Machine-learning estimates for possibly hypothetical materials (not simulated directly):

Compound; Symmetry; Case; Functional; Swap energy ΔE_swap for two nearby atoms [eV]
TaIr3; Pm-3m; Ir–Ta antisite pair, charge: 0; ML-DFT (r2SCAN); 4.13
Ba2In2O5; Ima2; In–Ba antisite pair, charge: 0; ML-DFT (r2SCAN); 2.15
LiBe4P3; I-4m2; Li–Be antisite pair, charge: 0; ML-DFT (r2SCAN); 0.44
Sr3Ga11; Immm; Ga–Sr antisite pair, charge: 0; ML-DFT (r2SCAN); 2.08
CoIr3; P6_3/mmc; Ir–Co antisite pair, charge: 0; ML-DFT (r2SCAN); 0.13
LiEu(SO4)2; P-4n2; Li–S antisite pair, charge: 0; ML-DFT (r2SCAN); 3.86
Ga5P3Se3; Cc; Se–Ga antisite pair, charge: 0; ML-DFT (r2SCAN); 4.07
ordered Sr0.25Ca0.75Te; I-42m; Ca–Sr antisite pair, charge: 0; ML-r2SCAN+rVV10; -0.11